These calculated values have been blurred a little, so none is exact

| Crystal | Symmetry | Case | Method | Remark | Result |
|---|---|---|---|---|---|
| monoclinic HfO2 | - | Cu atom at an interstitial site beside Sr replacing a Hf atom | approximate HSE06 | - | ε(+2/+1) above the valence band maximum -0.02 eV |
| monoclinic ZrO2 | P21/c | V_O vacancy beside substitutional Si on the Zr sublattice | approximate HSE06 | - | position of the 0/-1 level above the VBM 4.65 eV |
| alpha-quartz SiO2 | P3221 | one S atom in place of a host O atom directly beside an interstitial Na atom | approximate HSE06 | S_O–Na_i(+3) may not be converged; the host may rearrange around S_O–Na_i(+3) | transition level above valence band (+3/0) 2.05 eV |
| silicon | - | As on Si's site next to interstitial Ni | approximate HSE06 | As_Si–Ni_i(0) is lower with its parts further apart | transition level above valence band (+1/0) 1.13 eV |
| bixbyite Y2O3 | - | complex of N at a site normally held by O and Si occupying one Y site at nearest-neighbour separation | approximate HSE06 | - | transition level above valence band (+4/+3) 2.33 eV |
| 4H-SiC | - | C monovacancy next to Mg substituting for Si | approximate HSE06 | - | +1/0 ionization level above the VBM 0.24 eV |
| β-Ga2O3 | - | complex of Zn substituting for Ga and a missing Ga atom | approximate HSE06 | Zn_Ga–v_Ga(+1) can rearrange into a lower defect; the host may rearrange around Zn_Ga–v_Ga(+1); Zn_Ga–v_Ga can rearrange into a lower defect | transition level above valence band (+1/0) 1.61 eV |
| wurtzite GaN | - | Fe_Ga-V_N complex | approximate HSE06 | - | transition level above valence band (+2/+1) 0.99 eV |